amorphous Tm0.6La0.4O1.5 on InAs by ML-r2SCAN with hybrid band edges (remark: a learned potential made the glass; this method failed a lab check; 4f levels left out) => electron barrier 3.28 eV
Li3InS3 (P21/m) by ML-r2SCAN => bulk modulus 41.8 GPa
(001) Ba3Sr2Hf2Se9 surface (C2/m), from the bulk band edges by ML-r2SCAN+rVV10 => ionization energy 4.35 eV
Ge/In0.625Al0.375P on Si0.125Ge0.875(110) by ML-HSE06+SOC (remark: this method failed a lab check) => hole barrier from the first layer into the second 1.14 eV
a-Zr0.49Si0.3Hf0.21O1.479N0.347 by ML-r2SCAN+rVV10 (remark: a learned potential made the glass) => Young's modulus 129 GPa
RbLiCdBr4 (Imma), Li migration by the vacancy mechanism, charge: 1, path: the easiest by ML-r2SCAN+rVV10 on a learned potential's paths => migration barrier 0.25 eV
Tb2SnS4 (P2/m) by ML-HSE06 (remark: without LO-TO splitting) => highest zone-center phonon frequency 294 cm-1
a-Ga38Y19Ge27Se16 by ML-r2SCAN+rVV10 (remark: a learned potential made the glass) => density 5.39 g/cm³
calcium magnesium oxide (R-3m) by ML-r2SCAN+rVV10 => bulk modulus 140 GPa
Nb3FeCoSbO12 (P21) by ML-r2SCAN+U, without spin-orbit coupling, over all directions => mean electron effective mass 16.2 m_e
C12H13Cl3O (P-1) by ML-r2SCAN+rVV10 => formation energy -0.16 eV/atom
Mg3Be7H20 (P21) by ML-r2SCAN => predicted band gap 5.04 eV
Sc5PtB2 (I4/mcm) by ML-PBEsol => phonon-limited resistivity at 300 K 154 μΩ cm
crystalline NbIr gate electrode on Al2O3 by ML-r2SCAN (remark: a learned potential made the glass) => unrelaxed work of separation 3.26 J/m²
Cu3TaO4 (C2/c) by ML-r2SCAN => mean electron effective mass 1.12 m_e
(0001) Li4TeF2 surface (R-3m) by ML-r2SCAN => ionization energy 3.57 eV
Ga5As3S3 (Pmm2) by ML-HSE06 => electronic permittivity 7.50
CaZr0.5Sn0.5O3/KTaO3 on Ca0.5Pb0.5HfO3(001) by an ML model of a dielectric-dependent hybrid+SOC (remark: this method failed a lab check) => hole barrier from the first layer into the second -0.57 eV
Co4InAs3 (Imm2), pair of As_In and In_As antisite defects, charge: 0 by ML-r2SCAN+rVV10 => energy to exchange two nearby atoms 1.22 eV
Si0.09375Ge0.90625/AlAs0.8125P0.125Sb0.0625 on Si0.6875Ge0.3125(001) by ML-HSE06+SOC (remark: this method failed a lab check) => electron barrier from the first layer into the second -0.26 eV
Mg3ScN3 (P63/mmc), interstitial Li (Li_i) by ML-r2SCAN with HSE06 band edges (remark: further charges may be stable) => transition level above valence band (+1/0) 2.42 eV
Fd-3m Ge(110) on Fm-3m SrSe(100) by ML-r2SCAN+rVV10 with HSE06 band edges => valence offset (film less substrate) 1.60 eV
a-Ge33Te13S54 by ML-r2SCAN+rVV10 (remark: a learned potential made the glass) => Young's modulus 18.1 GPa
a-(ZnO)0.47(GeO2)0.284(Al2O3)0.093(ZrO2)0.153 by ML-r2SCAN+rVV10 (remark: a learned potential made the glass) => Young's modulus 100 GPa